Formula	Symmetry	System	Method	Close anti-site pair energy [eV]
Co2BaAs2	R-3m	pair of Ba_Co and Co_Ba antisite defects, charge: 0	ML-r²SCAN	5.13
Bi4Ni4Zr3	P-43m	pair of Ni_Zr and Zr_Ni antisite defects, charge: 0	ML-r²SCAN	4.12
ZnGeAsP	I212121	pair of Zn_Ge and Ge_Zn antisite defects, charge: 0	ML-r²SCAN	0.83
GeN	C2/m	pair of Ge_N and N_Ge antisite defects, charge: 0	ML-r²SCAN	4.96
Ga4Ta3Hf2	P21/c	pair of Ta_Ga and Ga_Ta antisite defects, charge: 0	ML-r²SCAN	2.17
Ga8Ba3SiO15	I4/mcm	pair of Ga_Ba and Ba_Ga antisite defects, charge: 0	ML-r²SCAN	3.30
Zn16RuY2	R3m	pair of Y_Ru and Ru_Y antisite defects, charge: 0	ML-r²SCAN	2.08
Zr3Se	I-4	Zr and Se on each other's sites, charge: 0	ML-r2SCAN+rVV10	2.65
ScTe	Fm-3m	pair of Te_Sc and Sc_Te antisite defects, charge: 0	ML-r2SCAN+rVV10	5.74
V4Mo3	R-3m	V and Mo on each other's sites, charge: 0	ML-r²SCAN	-0.04
FeNi2La	R-3m	pair of Ni_Fe and Fe_Ni antisite defects, charge: 0	ML-r²SCAN	0.10
PtIr	P4/mmm	pair of Ir_Pt and Pt_Ir antisite defects, charge: 0	ML-r²SCAN	0.15